Estimated by a model fitted to DFT

formula  method  remark  result
I4/mcm Nb5Si3 (110)/P-3m1 Ti2O (0001) junction  surrogate r2SCAN+rVV10  -  interface separation energy 4.85 J m⁻²
P4/mmm TaRu (110)/I-42d ZnGeP2 (101) junction  surrogate r2SCAN+rVV10  this method failed a lab check: work of separation  interface separation energy 2.88 J m⁻²
P42/mnm TaO2 (100)/Fdd2 Sr3P4 (010) junction  surrogate r2SCAN+rVV10  this method failed a lab check: work of separation  interface separation energy 1.07 J m⁻²
GeO2 (0001) (quartz structure)–Re (0001) interface  surrogate r2SCAN+rVV10  this method failed a lab check: a work of adhesion's change between two substrates  work of interfacial separation per unit area 0.67 J m⁻²
Pm-3m Pd3Sn (100)/Fm-3m Pd (111) junction  surrogate r2SCAN+rVV10  -  interface separation energy 3.42 J m⁻²
Fm-3m SrO (100)/P63/mmc Na3As (0001) junction  surrogate r2SCAN+rVV10  -  interface separation energy 0.46 J m⁻²
I-42d MgGeP2 (100)/I-42d CuAlS2 (101) junction  surrogate r2SCAN+rVV10  -  interface separation energy 0.69 J m⁻²
Immm Ti3B4(001) on Cmcm CsCuO(110)  surrogate r2SCAN+rVV10  this method failed a lab check: work of separation  interface separation energy 0.3 J m⁻²
Fd-3m Ge(111) on P-3m1 CaMg2Bi2(0001)  surrogate r2SCAN+rVV10  -  interface separation energy 1.16 J m⁻²
Pm-3m LaPb3 (100)/R-3c GaBO3 (10-14) junction  surrogate r2SCAN+rVV10  this method failed a lab check: work of separation  interface separation energy 0.98 J m⁻²
I4/mcm CuAl2 (110)/P-6m2 WN (0001) junction  surrogate r2SCAN+rVV10  -  interface separation energy 5.05 J m⁻²
Fm-3m Al(100) on P-3m1 MgBr2(0001)  surrogate r2SCAN+rVV10  this method failed a lab check: work of separation  interface separation energy 0.23 J m⁻²
Fm-3m Rh (100)/R-3m KLaO2 (10-14) junction  surrogate r2SCAN+rVV10  this method failed a lab check: work of separation  interface separation energy 1.19 J m⁻²
P-6m2 LiPd (10-11)/P6/mmm YCo5 (10-10) junction  surrogate r2SCAN+rVV10  -  interface separation energy 2.93 J m⁻²
P63/mmc Ti3Al (20-21)/Fm-3m Au (110) junction  surrogate r2SCAN+rVV10  -  interface separation energy 3.82 J m⁻²
R32 Ni3Se2 (10-11)/Fm-3m LiF (100) junction  surrogate r2SCAN+rVV10  this method failed a lab check: work of separation  interface separation energy 0.29 J m⁻²
Pbca HfO2(010) on R-3 BaSnF6(10-10)  surrogate r2SCAN+rVV10  -  interface separation energy 1.55 J m⁻²
P6222 TaGe2 (10-11)/P63/mmc Ru (10-11) junction  surrogate r2SCAN+rVV10  -  interface separation energy 4.43 J m⁻²
P4/mbm Ta3B2 (111)/Pnma NiGe (001) junction  surrogate r2SCAN+rVV10  -  interface separation energy 3.76 J m⁻²
Pa-3 FeS2(100) on Pm-3m BaZrO3(100)  surrogate r2SCAN+rVV10  -  interface separation energy 0.62 J m⁻²
P63/mmc Ti2InN (0001)/P63/mmc AuSn (0001) junction  surrogate r2SCAN+rVV10  -  interface separation energy 3.63 J m⁻²
I4/mmm In (001)/Fm-3m CoSi2 (111) junction  surrogate r2SCAN+rVV10  -  interface separation energy 1.79 J m⁻²
F-43m BeTe(110) on Pnnm InS(100)  surrogate r2SCAN+rVV10  -  interface separation energy 0.27 J m⁻²
Pnma GdAlO3 (100)/Cmc21 K2Se3 (100) junction  surrogate r2SCAN+rVV10  -  interface separation energy 0.75 J m⁻²